Estimated by a model fitted to DFT

[surrogate r²SCAN+rVV10] monoclinic Co2Al9(101)/orthorhombic ZnGeN2(100) interface (remark: this method failed a lab check: work of separation): ideal work of separation = 2.71 J/m²
[surrogate r²SCAN+rVV10] TaN(10-10) [P-6m2]/cubic SiC2N4(110) interface (remark: this method failed a lab check: work of separation): ideal work of separation = 0.94 J/m²
[surrogate r²SCAN+rVV10] Pm-3m CsCl(110) on P-3m1 Ba3MgNb2O9(11-20): ideal work of separation = 0.75 J/m²
[surrogate r²SCAN+rVV10] trigonal Ge2As2Te5(0001)/trigonal PtS2(0001) interface: ideal work of separation = 0.3 J/m²
[surrogate r²SCAN+rVV10] orthorhombic TcP3(100)/orthorhombic ZnSiN2(010) interface: ideal work of separation = 1.96 J/m²
[surrogate r²SCAN+rVV10] rhombohedral NaHoS2(10-11)/rhombohedral RbYS2(11-20) interface: ideal work of separation = 0.78 J/m²
[surrogate r²SCAN+rVV10] D88 Ti5Si3(10-10)/rhombohedral B6P(10-11) interface (remark: this method failed a lab check: work of separation): ideal work of separation = 4.84 J/m²
[surrogate r²SCAN+rVV10] P-3m1 Ag2F(10-10) on P42/mnm MoO2(100): ideal work of separation = 0.76 J/m²
[surrogate r²SCAN+rVV10] bcc Cr(110)/monoclinic TiS3(10-1) interface (remark: this method failed a lab check: work of separation): ideal work of separation = 3.35 J/m²
[surrogate r²SCAN+rVV10] cubic GaSb(110)/monoclinic As2Te3(201) interface: ideal work of separation = 0.28 J/m²
[surrogate r²SCAN+rVV10] D88 Ti5Si3(0001)/hexagonal BaAgP(0001) interface (remark: this method failed a lab check: work of separation): ideal work of separation = 1.72 J/m²
[surrogate r²SCAN+rVV10] cubic Ba3SnO(100)/scheelite-type SrZnF4(001) interface (remark: this method failed a lab check: work of separation): ideal work of separation = 1.13 J/m²
[surrogate r²SCAN+rVV10] Zn(0001) on top of ReB2(10−10) (remark: this method has passed no lab check, and failed one on pairs that react): ideal work of separation = 2.76 J/m²
[surrogate r²SCAN+rVV10] hexagonal BeO(10-10)/orthorhombic BiInO3(110) interface: ideal work of separation = 0.9 J/m²
[surrogate r²SCAN+rVV10] tetragonal Ti5Si4(100)/zircon-type ZrSiO4(100) interface (remark: this method failed a lab check: work of separation): ideal work of separation = 1.59 J/m²
[surrogate r²SCAN+rVV10] I41md NbAs(001) on P212121 BaSiO3(001) (remark: this method failed a lab check: work of separation): ideal work of separation = 0.97 J/m²